Neither calculated nor measured, every value below is a machine-learned model's estimate of what the named method would find. Some random noise has been added.

The table lists the surrogate HSE06 interstitial trapping energy (energy before capture minus energy after, neutral charge states throughout) for the complex formed when the H_i defect joins the SV cluster in Ge (Fd-3m) as about 1.9 eV.
The short answer is that the surrogate HSE06 pair dissociation energy (energy needed to split the neutral pair into isolated neutral defects) for a single Zn atom replacing Ge and a single Pt atom replacing Si side by side in SiGe, ordered as zinc blende (the real alloy is random) is 0.61 eV.
The surrogate HSE06 prediction for the neutral complex binding energy of the first-neighbour pair formed by substitutional Na on the Si site and Ru occupying one Si site in silicon is about 1.5 eV.
For Al on the Si sublattice and the Bi-on-Si substitution on neighbouring sites in silicon, the surrogate HSE06 pair binding strength (energy by which the neutral pair lies below its separate neutral constituents) is about 2.0 eV.
The binding energy (separated minus paired, all defects neutral) for the 1NN complex of a single Sn atom replacing Si with Sc on a host lattice site in silicon, according to surrogate HSE06, is about 0.5 eV.
Next is In at a site normally held by Si immediately neighbouring interstitial O in SiGe, where surrogate HSE06 puts the binding energy (separated minus paired, all defects neutral) at 0.87 eV.
Question: For vanadium at a site normally held by Si with Sc on the Si sublattice as its nearest neighbour in Si (Fd-3m), what is the complex binding energy (sum of the two neutral formation energies minus that of the neutral pair) in surrogate HSE06? Answer: 2.84 eV.
What does surrogate HSE06 give for the defect-defect binding energy of substitutional Co on the Si site directly beside C at an interstitial site in Si (Fd-3m) (remark: all defects neutral)? 1.9 eV.
For the neutral binding energy (referenced to the two isolated neutral defects, positive if pairing is favoured) for one O atom in an interstitial position and a substitutional Zr atom in adjacent positions in the Ge (Fd-3m) lattice, the surrogate HSE06 value is about 2.0 eV.
Method: surrogate HSE06; property: interstitial binding energy (relative to the existing neutral cluster and a distant neutral interstitial, positive if bound); structure: an extra F atom between lattice sites attached to a vacant site bordered by four N in substitutional positions in silicon; value: 1.27 eV.
Based on surrogate HSE06, the neutral-pair binding energy for a pair of adjacent defects in silicon comprising the W interstitial and Ni occupying one Si site is estimated at 2.49 eV.
The surrogate HSE06 data give the total vacancy-dopant binding energy for a vacancy with one Ge and two Al on neighbouring lattice sites in Si (remark: all defects neutral) as 2.9 eV.
The pair binding energy (energy of the isolated neutral defects minus that of the neutral pair) that surrogate HSE06 assigns to the F_Ge substitutional defect next to interstitial Ti in germanium is 2.8 eV.
In surrogate HSE06, the neutral complex binding energy associated with SiGe, ordered as zinc blende (the real alloy is random) with a single Ga atom replacing Ge sitting right next to Sn occupying one Si site is 0.06 eV.
According to surrogate HSE06, the pairing energy (isolated neutral defects minus neutral pair, positive if bound) for the first-neighbour pair formed by an extra Al atom between lattice sites and a single Pd atom replacing Ge in SiGe, ordered as zinc blende (the real alloy is random) equals about 2.3 eV.
Note on substitutional Al on the Si site next to substitutional B on the Si site in SiGe, ordered as zinc blende (the real alloy is random): binding energy (separated minus paired, all defects neutral) with surrogate HSE06 is 0.1 eV.
